ML estimates for real and hypothetical materials:

ML-r²SCAN run on Mg4InIr9Pt9Au (space group Cmc21) finished: elastic shear modulus = 102 GPa
ML-r2SCAN+rVV10 with HSE06 band edges run on P-6m2 LiPd(0001)/P-4m2 InGaAs2(100) [zincblende (110)] (remark: this method failed a lab check) finished: electron Schottky barrier = 0.0 eV
ML-r2SCAN+rVV10 with HSE06 band edges run on P-3m1 Hf2N2S(01-11)/P-4m2 InGaP2(001) [zincblende (100)] stack finished: valence band offset (Hf2N2S relative to InGaP2) = -0.6 eV
ML-r²SCAN run on AlGe3HfN5 (space group C2/c, No. 15) finished: average LTC at 300 K excluding isotope scattering, from r2SCAN Boltzmann transport calculations = 23 W/(m K)
ML-GGA-PBEsol run on Al4LiMgPdSc (space group Cmcm, No. 63), (001)-oriented surface finished: E_surf = 1.2 J/m²
ML-r2SCAN with HSE06 band edges run on lanthanum monoselenide/H-terminated diamond(111) Schottky junction (remark: this method failed a lab check) finished: electron Schottky barrier = 4.0 eV
ML-r²SCAN run on Ag3Cd2O6Ta (space group C2/m, No. 12) (remark: without LO-TO splitting) finished: highest Γ-point phonon frequency = 710 cm^-1
ML-r2SCAN+rVV10 with HSE06 band edges run on PdBi2/monolayer molybdenum disulfide contact (remark: this method failed a lab check) finished: electron Schottky barrier = 0.2 eV
ML-r²SCAN run on Y5Si2 (space group P1), (010) surface finished: work function Φ = 3.0 eV
ML-r2SCAN+rVV10 with HSE06 band edges run on Fm-3m lithium fluoride (100)/P6_3/mmc sodium arsenide (0001) stack finished: valence band offset (LiF relative to Na3As) = -6.5 eV
ML-r²SCAN run on Cu3Hf gate electrode on amorphous silica (remark: a learned potential made the glass; this method failed a lab check) finished: effective workfunction Φ_eff = 4.0 eV
ML-r2SCAN with hybrid band edges run on amorphous Si0.8P0.2O2.1/monolayer molybdenum diselenide heterojunction (remark: a learned potential made the glass; this method failed a lab check) finished: electron barrier height = 2.5 eV
ML-r²SCAN run on amorphous Ge60Se31Ti9 oxide (remark: a learned potential made the glass) finished: static dielectric constant = 7.3
ML-r2SCAN+rVV10 run on Mn10H10Li2O8Se2 (space group P21/c) finished: effective mass (holes) = 8 m_e
ML-r2SCAN with HSE06's shift run on glassy GaSbTe (atomic ratio Ga:Sb:Te = 8:23:69) (remark: a learned potential made the glass; this method failed a lab check) finished: estimated optical band gap Eg from the Tauc plot = 0.6 eV
ML-r²SCAN run on As4B4BaS (space group Cm, No. 8), temperature: 300 finished: average LTC at 300 K excluding isotope scattering, from r2SCAN Boltzmann transport calculations = 11 W/(m K)
ML-r²SCAN run on Al2HgS4 (space group Cmcm, No. 63) finished: elastic shear modulus = 18 GPa
ML-r2SCAN+rVV10 with HSE06 band edges run on Ge3PbSe4 (space group Pm, No. 6), As-on-Se substitution, growth conditions giving the lowest defect formation energy (remark: further charges may be stable) finished: defect formation energy E^f for a mid-gap Fermi level = 0.3 eV
ML-r2SCAN+rVV10 run on Cs2PrS4Sb (space group P2/c, No. 13), (201)-oriented surface finished: E_surf = 0.4 J/m²
ML-r2SCAN with HSE06 band edges run on Ag2Al2OS3 (space group C2, No. 5), Si-on-Al substitution, growth conditions giving the lowest defect formation energy (remark: further charges may be stable) finished: defect formation energy E^f for a mid-gap Fermi level = 1.0 eV
ML-BEEF-vdW, on RPBE's structures run on Cu5S4 (space group P6_3/mmc, No. 194), (10-10)-oriented surface finished: E_ads(O) from BEEF-vdW = 1.7 eV
ML-r2SCAN+rVV10 run on Br12Cr4Hf2Rh (space group P-1, No. 2), (01-1)-oriented surface finished: E_surf = 0.2 J/m²
ML-RPBE run on Te2V3 (space group I4/mmm, No. 139), (001)-oriented surface finished: DFT-RPBE CO adsorption energy = 0.0 eV
ML-HSE06 with spin–orbit coupling run on Ga0.25In0.75P/In0.4375Ga0.5625As0.4375P0.5625 heterojunction on In0.4375Al0.5625As0.4375P0.5625(001) (remark: this method failed a lab check) finished: conduction band offset (In0.4375Ga0.5625As0.4375P0.5625 relative to In0.75Ga0.25P) = 0.0 eV
ML-r2SCAN, without spin-orbit coupling, over all directions run on Br8Ge3In8Si (space group Cmcm, No. 63) finished: conduction-band effective mass = 0.22 m_e
ML-r2SCAN with HSE06's shift run on glassy GeTeSe (atomic ratio Ge:Te:Se = 7:44:49) (remark: a learned potential made the glass; this method failed a lab check) finished: estimated optical band gap Eg from the Tauc plot = 0.8 eV
an ML model of a dielectric-dependent hybrid with spin–orbit coupling run on LaGaO3/PbTiO3 on NaNbO3(001) (remark: this method failed a lab check) finished: valence band offset (LaGaO3 relative to PbTiO3) = -1.3 eV
ML-r2SCAN+rVV10 with HSE06 band edges run on titanium nitride (110)/monolayer h-BN contact (remark: this method failed a lab check) finished: electron Schottky barrier = 1.4 eV
ML-r2SCAN+U+rVV10 run on C2H14Mn2N2O10Bi2 (space group P1, No. 1) finished: formation energy from the elements = -1.0 eV atom⁻¹
ML-r2SCAN+rVV10 run on CdKMgS3SeY (space group R3m, No. 160), Y and Mg on each other's sites, charge: 0 finished: formation energy of a close antisite pair = 0.4 eV
ML-HSE run on O4Rb4Sn (space group P-1, No. 2), Al-on-Sn substitution (remark: further charges may be stable) finished: (0/-) acceptor level above the valence band = 1.8 eV
ML-r2SCAN on a learned potential's paths run on PdV3 (space group P1, No. 1), vanadium vacancy (Vac_{V}) diffusion, path: the easiest finished: activation energy for migration = 0.7 eV